Estimated by a model fitted to DFT

At the ML-HSE06 level, a nearest-neighbor pair of strontium substituting for hafnium and a Cd_Hf substitution in monoclinic HfO2 (remark: shallow levels aren't counted) shows a 0/-1 ionization level above the VBM of 0.96 eV.